ML-r2SCAN predicts that LaGdZnIn3Ni2 (C2/m) has a predicted E_gap of 0.00 eV.